Au₃Pt₂Ru₁₀Sr₂₀ (Cm, No. 8) | ML-DFT-r2SCAN | plasma frequency: 1.53 eV
Fe₄VY (F4̄3m, No. 216) | ML-DFT-r2SCAN | plasma frequency: 3.41 eV
Co2HfIn (Fm-3m) | ML-DFT-r2SCAN | plasma frequency: 3.77 eV
BaCo4Sn8Ir6 (Cccm) | ML-DFT-r2SCAN | plasma frequency: 2.30 eV
Al₂AuLa (Cmcm, No. 63) | ML-DFT-r2SCAN | plasma frequency: 3.56 eV
MgCuSn4 (P4/mmm) | ML-DFT-r2SCAN | plasma frequency: 7.21 eV
Ru₅TaSc₂Si₂ (P4/mbm, No. 127) | ML-DFT-r2SCAN | plasma frequency: 2.59 eV
NiGeSn₄ (I4/mcm, No. 140) | ML-DFT-r2SCAN | plasma frequency: 4.60 eV
Ti4TaZn5 (P4/mmm) | ML-DFT-r2SCAN | plasma frequency: 3.02 eV
Au₅Pd₄ (C2/m, No. 12) | ML-DFT-r2SCAN | plasma frequency: 5.70 eV
Pd4SbP (Cmc21) | ML-DFT-r2SCAN | plasma frequency: 3.28 eV
ZnPIrPd₅ (Pbam, No. 55) | ML-DFT-r2SCAN | plasma frequency: 3.50 eV
AlAu₄Cu₂Y (R3̄m, No. 166) | ML-DFT-r2SCAN | plasma frequency: 5.64 eV
Y₁₂AsPC₄Se₆ (P4̄m2, No. 115) | ML-DFT-r2SCAN | plasma frequency: 2.57 eV
Ca2La2BiPbSe6 (I4/mmm) | ML-r2SCAN+rVV10, from the Fermi surface | mean plasma frequency: 3.87 eV
Al₁₈Ta₂Mg₃ (Fd3̄m, No. 227) | ML-DFT-r2SCAN | plasma frequency: 2.53 eV
BaSrZr2 (Fm-3m) | ML-DFT-r2SCAN | plasma frequency: 2.90 eV
Ba6GaN (C2/m) | ML-r2SCAN+rVV10 | plasma frequency: 1.40 eV
AlNiPd₂ (R3m, No. 160) | ML-DFT-r2SCAN | plasma frequency: 5.13 eV
RuRhBa₂Ge₂ (P4̄m2, No. 115) | ML-r2SCAN+rVV10 | plasma frequency: 2.37 eV
La4IrAl (F-43m) | ML-DFT-r2SCAN | plasma frequency: 1.42 eV
NiRh3Ga4 (Fmmm) | ML-DFT-r2SCAN | plasma frequency: 4.83 eV
Sc₆GeTe₃Se₂ (C2/m, No. 12) | ML-DFT-r2SCAN | plasma frequency: 3.18 eV
Hf8Sc5Mn5Al2 (P-3m1) | ML-DFT-r2SCAN | plasma frequency: 1.73 eV
Ag₃Ni₂Li₂ (P4₂/mcm, No. 132) | ML-DFT-r2SCAN | plasma frequency: 4.83 eV
BiGa (P4/mmm, No. 123) | ML-r2SCAN+rVV10, from the Fermi surface | mean plasma frequency: 8.75 eV
Ir₂AgAl₈Zr₄La (P3̄, No. 147) | ML-DFT-r2SCAN | plasma frequency: 2.66 eV
SnInV₄C₂ (P6̄m2, No. 187) | ML-r2SCAN, from the Fermi surface | mean plasma frequency: 3.42 eV
YLu2Ta6Al9 (I4/mmm) | ML-DFT-r2SCAN | plasma frequency: 3.29 eV
Sn₂Te₂Se (Cmmm, No. 65) | ML-DFT-r2SCAN | plasma frequency: 4.46 eV
AuLaAs (P3m1, No. 156) | ML-DFT-r2SCAN | plasma frequency: 3.48 eV
Sn₅Cu₃Be₁₀P₁₂ (P4mm, No. 99) | ML-DFT-r2SCAN | plasma frequency: 2.49 eV